ML-r2SCAN meta-GGA predicts that a (10-1)-oriented surface of CrTa₁₂O₃₃ (space group C2) has an ionization potential of 6.54 eV.
ML-r2SCAN meta-GGA predicts that a (0001)-oriented surface of Th₃PuO₈ (space group R-3m) has an ionization potential of 5.28 eV.
ML-r2SCAN+rVV10 predicts that the (111) surface of BeS (space group Fm-3m) has an ionization potential of 6.32 eV.
ML-r2SCAN+U+rVV10 gives the (102) surface of LiMg7GeV15O32 (space group Cm) an ionization potential of 4.02 eV.
ML-r2SCAN+rVV10 predicts that a (0001)-oriented surface of BOCl (space group P-3m1) has an ionization potential of 7.83 eV.
ML-r2SCAN+rVV10 predicts that the (201) surface of BrOF3 (space group Pnma) has an ionization potential of 8.72 eV.
ML-r2SCAN+rVV10 predicts that a (001)-oriented surface of SrHI (space group P4/nmm) has an ionization potential of 6.59 eV.
ML-r2SCAN meta-GGA predicts that a (111)-oriented surface of MoBa₃O₆ (space group Cmc2₁) has an ionization potential of 4.07 eV.
ML-r2SCAN meta-GGA predicts that the (20-21) surface of NaGe8O2 (space group P-3m1) has an ionization potential of 4.53 eV.
ML-r2SCAN+rVV10 predicts that the (100) surface of HfSnTe3 (space group Pnma) has an ionization potential of 4.76 eV.
ML-r2SCAN+rVV10 gives a (201)-oriented surface of In₂Zn₃Se₆ (space group Cm) an ionization potential of 5.91 eV.
ML-r2SCAN meta-GGA predicts that the (001) surface of Cu2Pb3Ga2Tl2Cl6 (space group P-1) has an ionization potential of 4.59 eV.
ML-r2SCAN+rVV10 gives a (100)-oriented surface of Ga₂ZnSiP₄ (space group P222₁) an ionization potential of 5.54 eV.
ML-r2SCAN meta-GGA gives a (010)-oriented surface of MnHoO₄ (space group Cm) (remark: 4f levels left out) an ionization potential of 5.96 eV.
ML-r2SCAN+rVV10 predicts that the (10-10) surface of Cd3MgSe4 (space group P63mc) has an ionization potential of 6.12 eV.
ML-r2SCAN+rVV10 predicts that a (102)-oriented surface of In₂MgSiN₄ (space group I-42m) has an ionization potential of 5.02 eV.
ML-r2SCAN meta-GGA predicts that a (110)-oriented surface of GaLa₃O₆ (space group Cmc2₁) has an ionization potential of 4.95 eV.
ML-r2SCAN+U gives a (10-1)-oriented surface of NiCuBi₂O₅ (space group P2/c) an ionization potential of 4.70 eV.
ML-r2SCAN+U+rVV10 predicts that a (001)-oriented surface of V₂NiO₆ (space group C2/m) has an ionization potential of 7.20 eV.
ML-r2SCAN+U predicts that a (110)-oriented surface of Al₄NiO₇ (space group Cmcm) has an ionization potential of 6.26 eV.
ML-r2SCAN+rVV10 gives a (001)-oriented surface of Sn₂Sb₂O₇ (space group P2₁) an ionization potential of 5.71 eV.
ML-r2SCAN meta-GGA gives a (011)-oriented surface of ordered Li₃HgTe₀.₅Se₁.₅S₂ (space group P2₁/m) an ionization potential of 5.34 eV.
ML-r2SCAN meta-GGA gives a (0001)-oriented surface of SnRa₃Se₄ (space group R-3m) an ionization potential of 4.88 eV.
ML-r2SCAN+rVV10 predicts that a (11-20)-oriented surface of ordered Sc₀.₅Al₀.₅N (space group P3m1) has an ionization potential of 4.67 eV.
ML-r2SCAN+rVV10 gives a (10-14)-oriented surface of Be₂BaNa₂GeTe₂ (space group R-3m) an ionization potential of 3.43 eV.
ML-r2SCAN meta-GGA gives a (321)-oriented surface of GaAgS₂ (space group I4/mcm) an ionization potential of 5.87 eV.
ML-r2SCAN meta-GGA gives a (010)-oriented surface of MoSrO₄ (space group C2/c) an ionization potential of 7.35 eV.
ML-r2SCAN+rVV10 gives a (100)-oriented surface of In₂Zn₃V₄Al₂S₁₆ (space group C2/c) an ionization potential of 5.59 eV.
ML-r2SCAN meta-GGA gives the (010) surface of Bi2CoFeS6 (space group Cm) an ionization potential of 5.61 eV.
ML-r2SCAN meta-GGA predicts that a (0001)-oriented surface of LuWPa₃O₁₂ (space group R-3) has an ionization potential of 7.25 eV.
ML-r2SCAN+rVV10 predicts that a (101)-oriented surface of ZnRa₂F₆ (space group I4/mmm) has an ionization potential of 6.93 eV.
ML-r2SCAN meta-GGA gives a (0001)-oriented surface of TlSi₃As₃ (space group P6₃/m) an ionization potential of 4.42 eV.